Surrogate-model predictions

| Formula | Method | Remark | Work of separation [J/m²] |
|---|---|---|---|
| A15 W(110) on top of cubic Nb$_{3}$Ge(100) | surrogate r²SCAN+rVV10 | - | 5.2 |
| tetragonal TiSb$_{2}$(101) on top of cubic Li$_{2}$S(110) | surrogate r²SCAN+rVV10 | this method failed a lab check: work of separation | 0.8 |
| cubic LaH$_{2}$(110) on top of cubic ScPt(110) | surrogate r²SCAN+rVV10 | - | 1.4 |
| face-centered cubic Rh(100) on top of orthorhombic Ba$_{2}$PdF$_{6}$(100) | surrogate r²SCAN+rVV10 | this method failed a lab check: work of separation | 0.9 |
| body-centered cubic Ta(100) on top of cubic TbNiSb(110) | surrogate r²SCAN+rVV10 | this method failed a lab check: work of separation | 3.1 |
| P-6m2 WC(11-20) on F-43m BeS(110) | surrogate r²SCAN+rVV10 | this method failed a lab check: work of separation | 1.3 |
| MAX-phase Zr$_{2}$InN(0001) on top of orthorhombic Cu$_{3}$Sn(100) | surrogate r²SCAN+rVV10 | - | 3.4 |
| hexagonal Ru$_{7}$B$_{3}$(10-10) on top of hexagonal LiO(10-10) | surrogate r²SCAN+rVV10 | this method failed a lab check: work of separation | 2.4 |
| hexagonal Ta$_{2}$AlC(0001) on top of tetragonal TaRu(110) | surrogate r²SCAN+rVV10 | - | 5.8 |
| Ni(111) on WO2(111) (tugarinovite structure) | surrogate r²SCAN+rVV10 | this method has passed no lab check, and failed one on pairs that react | 2.2 |
| hexagonal AlB$_{2}$(10-11) on top of bcc Cr(110) | surrogate r²SCAN+rVV10 | - | 4.4 |
| tetragonal TaAs(103) on top of MgCu2-type ZrW$_{2}$(110) | surrogate r²SCAN+rVV10 | - | 3.6 |
| Fm-3m SrF2(111) on P4/nmm BaHfN2(001) | surrogate r²SCAN+rVV10 | - | 0.4 |
| P213 PtAl(100) on Pnma BiF3(010) | surrogate r²SCAN+rVV10 | this method failed a lab check: work of separation | 1.1 |
| antifluorite Na$_{2}$Te(111) on top of orthorhombic RuAs$_{2}$(101) | surrogate r²SCAN+rVV10 | - | 0.6 |
| hexagonal PtSn(10-10) on top of monoclinic TaON(100) | surrogate r²SCAN+rVV10 | this method failed a lab check: work of separation | 0.8 |
| tetragonal Ta$_{2}$Si(211) on top of NaCl-type NaI(110) | surrogate r²SCAN+rVV10 | this method failed a lab check: work of separation | 0.7 |
| hexagonal YB$_{2}$(10-11) on top of cubic NaF(100) | surrogate r²SCAN+rVV10 | this method failed a lab check: work of separation | 0.7 |
| La(001) on NaF(110) (rock salt structure) | surrogate r²SCAN+rVV10 | this method failed a lab check: a work of adhesion's change between two substrates | 0.7 |
| P63/mcm Sc5Ge3(0001) on Pm-3m LaSn3(111) | surrogate r²SCAN+rVV10 | - | 1.8 |
| cubic YN(100) on top of orthorhombic K$_{2}$Se$_{3}$(010) | surrogate r²SCAN+rVV10 | - | 0.7 |
| hexagonal Be(10-11) on top of cubic MgPd(110) | surrogate r²SCAN+rVV10 | - | 2.9 |
| monoclinic Cu$_{2}$SiSe$_{3}$(010) on top of rhombohedral BiAlO$_{3}$(11-20) | surrogate r²SCAN+rVV10 | - | 1.3 |
| cubic Nb$_{3}$Ge(110) on top of cubic VH$_{2}$(111) | surrogate r²SCAN+rVV10 | - | 3.3 |
| rhombohedral ZnPtF$_{6}$(01-12) on top of rhombohedral AgScO$_{2}$(0001) | surrogate r²SCAN+rVV10 | - | 0.7 |
| tetragonal Zr$_{5}$Te$_{4}$(110) on top of orthorhombic InI(001) | surrogate r²SCAN+rVV10 | this method failed a lab check: work of separation | 0.5 |
| cubic HoTl(111) on top of α-Ga(001) | surrogate r²SCAN+rVV10 | - | 2.1 |
| cubic SnF$_{3}$(100) on top of cubic SrSe(100) | surrogate r²SCAN+rVV10 | - | 0.6 |
| palmierite-type Ba$_{3}$P$_{2}$O$_{8}$(0001) on top of tetragonal Ga$_{2}$AsP(100) [zincblende (110)] | surrogate r²SCAN+rVV10 | - | 0.3 |
| P4/mbm V3B2(201) on P-4m2 AlGaAs2(112) [zincblende (110)] | surrogate r²SCAN+rVV10 | this method failed a lab check: work of separation | 2.4 |
| trigonal Ta$_{2}$C(10-10) on top of tetragonal NiF$_{2}$(110) | surrogate r²SCAN+rVV10 | this method failed a lab check: work of separation | 1.8 |
| tetragonal Mo$_{2}$B(101) on top of body-centered cubic Li(110) | surrogate r²SCAN+rVV10 | - | 2.3 |